Ni₇PtGa₁₆S₃₂(101) surface [Cm, no. 8] by ML-r2SCAN+rVV10 → surface energy 0.6 J/m2
V₂SnSb₃Se₁₂ [P4̄3m, no. 215] by ML-r2SCAN+rVV10 → plasma frequency 1.1 eV
Sc₃WSi₂ [Pnma, no. 62] by ML-r2SCAN+rVV10 → shear modulus 63 GPa
K12SI3Br3O2 [P-1], O vacancy, in the growth that favours it most by ML-r2SCAN with HSE06 band edges (remark: further charges may be stable) → formation energy with Fermi level in mid gap 0.2 eV
GaAs(100) (F4̄3m) grown on BaHfN₂(001) (P4/nmm) by ML-r2SCAN+rVV10 (remark: this method failed a lab check) → work of separation 1.3 J/m²
MgCoCr₄O₈(001) surface [I4̄m2, no. 119], from the bulk band edges by ML-HSE06 hybrid DFT → ionization potential 6.2 eV
K₃Ag₃Lu₄O₉(011̄2) surface [R3m, no. 160] by ML-r2SCAN meta-GGA → surface energy 0.7 J/m2
SrThO₃ [Pnma, no. 62], O vacancy hopping, ion charge: -2, path: the easiest by ML-HSE06 on a learned potential's paths → migration barrier 0.4 eV
Mo(110) on top of NaF(110) by ML-r2SCAN+rVV10 with HSE06 band edges → electron barrier 2.5 eV
Sc₄AgS₂(041) surface [Cmcm, no. 63] by ML-r2SCAN meta-GGA → surface energy 1.1 J/m2
LiF(100) (Fm3̄m)/K₂HgO₂(001) (I4/mmm) stack by ML-r2SCAN+rVV10 with HSE06 band edges → valence offset (film less substrate) -4.5 eV
Dy₆InGaSe₁₂ [P1̄, no. 2] by ML-r2SCAN meta-GGA → shear modulus 25 GPa
amorphous Co68Ti8Ta10P14 by ML-r2SCAN meta-GGA (remark: a learned potential made the glass) → density 9.3 g/cm³
YF₃ [Pnma, no. 62], S_F by ML-r2SCAN with HSE06 band edges (remark: further charges may be stable) → transition level above valence band (0/-1) 5.1 eV
ReNi₈W₃O₁₆(112̄1) surface [P6̄2m, no. 189], from the bulk band edges by ML-HSE06 hybrid DFT → ionization potential 4.9 eV
In4C3 [R-3m] by ML-HSE06 hybrid DFT → formation energy 0.3 eV/atom